ML-DFT-r2SCAN gives amorphous SiO$_2$-Ta$_2$O$_5$-TiO$_2$ (21.2 mol% Ta$_2$O$_5$ and 18.2 mol% TiO$_2$, balance SiO$_2$) (remark: a learned potential made the glass) a static dielectric constant ε$_0$ of 9.
ML-DFT-r2SCAN gives amorphous As52Sb20Te28 (remark: a learned potential made the glass) a static dielectric constant ε$_0$ of 31.
ML-DFT-r2SCAN gives amorphous SnO$_2$-In$_2$O$_3$-ZnO-SiO$_2$ (30.1 mol% ZnO, 22 mol% SiO$_2$ and 15.6 mol% In$_2$O$_3$, balance SnO$_2$) (remark: a learned potential made the glass) a static dielectric constant ε$_0$ of 13.
ML-DFT-r2SCAN predicts that Mo$_{52}$Cu$_{48}$ glass (1.971 g/cm3) (remark: a learned potential made the glass) has a static dielectric constant ε$_0$ of 17.
ML-DFT-r2SCAN gives amorphous Te$_{75}$Ge$_{15}$Se$_{10}$ (remark: a learned potential made the glass) a static dielectric constant ε$_0$ of 28.
ML-DFT-r2SCAN gives amorphous P$_2$O$_5$-SrO (42.5 mol% SrO, balance P$_2$O$_5$) (remark: a learned potential made the glass) a static dielectric constant ε$_0$ of 6.6.
ML-DFT-r2SCAN predicts that amorphous HfO$_2$-Al$_2$O$_3$-SiO$_2$ (28.9 mol% SiO$_2$ and 20.5 mol% Al$_2$O$_3$, balance HfO$_2$) (remark: a learned potential made the glass) has a static dielectric constant ε$_0$ of 11.
ML-DFT-r2SCAN gives amorphous Si49K25Ge14Zr12 oxide (remark: a learned potential made the glass) a static dielectric constant ε$_0$ of 6.7.
ML-DFT-r2SCAN predicts that amorphous Ti33Ge25Te35Se7 (remark: a learned potential made the glass) has a static dielectric constant ε$_0$ of 22.
ML-DFT-r2SCAN gives amorphous SiO$_2$-La$_2$O$_3$-ZnO (29 mol% La$_2$O$_3$ and 6.5 mol% ZnO, balance SiO$_2$) (remark: a learned potential made the glass) a static dielectric constant ε$_0$ of 13.
ML-DFT-r2SCAN predicts that amorphous Al$_2$O$_3$/Ta$_2$O$_5$-doped TeO$_2$ (18.3 mol% Al$_2$O$_3$ and 3.7 mol% Ta$_2$O$_5$) (remark: a learned potential made the glass) has a static dielectric constant ε$_0$ of 15.
ML-DFT-r2SCAN gives amorphous Ga$_2$O$_3$-MgO (41.3 mol% MgO, balance Ga$_2$O$_3$) (remark: a learned potential made the glass) a static dielectric constant ε$_0$ of 11.
ML-DFT-r2SCAN predicts that amorphous Mo40Te38Hf22 oxide (remark: a learned potential made the glass) has a static dielectric constant ε$_0$ of 17.
ML-DFT-r2SCAN predicts that amorphous Al50Si27B23 oxide (remark: a learned potential made the glass) has a static dielectric constant ε$_0$ of 5.7.
ML-DFT-r2SCAN predicts that amorphous Ni71Al29 oxide (remark: a learned potential made the glass) has a static dielectric constant ε$_0$ of 11.
ML-DFT-r2SCAN gives amorphous SiO$_2$/SrO-doped ZrO$_2$ (12 mol% SiO$_2$ and 3 mol% SrO) (remark: a learned potential made the glass) a static dielectric constant ε$_0$ of 21.
ML-DFT-r2SCAN predicts that amorphous Ge34In5Se61 (remark: a learned potential made the glass) has a static dielectric constant ε$_0$ of 12.
ML-DFT-r2SCAN gives amorphous Y$_2$O$_3$-GeO$_2$-Al$_2$O$_3$-CaO (29.2 mol% Y$_2$O$_3$, 16.8 mol% Al$_2$O$_3$ and 11.7 mol% CaO, balance GeO$_2$) (remark: a learned potential made the glass) a static dielectric constant ε$_0$ of 13.
ML-DFT-r2SCAN gives amorphous Si69Sn29B2 oxynitride with 29% N (remark: a learned potential made the glass) a static dielectric constant ε$_0$ of 9.
ML-DFT-r2SCAN predicts that amorphous As30Ge40Se30 (remark: a learned potential made the glass) has a static dielectric constant ε$_0$ of 19.
ML-DFT-r2SCAN gives amorphous K$_2$O/P$_2$O$_5$-doped SiO$_2$ (13.3 mol% K$_2$O and 7.2 mol% P$_2$O$_5$) (remark: a learned potential made the glass) a static dielectric constant ε$_0$ of 5.0.
ML-DFT-r2SCAN gives amorphous SiO$_2$-B$_2$O$_3$-P$_2$O$_5$ (19.1 mol% B$_2$O$_3$ and 8.3 mol% P$_2$O$_5$, balance SiO$_2$) (remark: a learned potential made the glass) a static dielectric constant ε$_0$ of 3.8.
ML-DFT-r2SCAN gives amorphous Ta$_2$O$_5$-Al$_2$O$_3$-HfO$_2$ (25.5 mol% Al$_2$O$_3$ and 18.2 mol% HfO$_2$, balance Ta$_2$O$_5$) (remark: a learned potential made the glass) a static dielectric constant ε$_0$ of 15.
ML-DFT-r2SCAN gives amorphous S$_{67}$Se$_{27}$As$_6$ (remark: a learned potential made the glass) a static dielectric constant ε$_0$ of 5.6.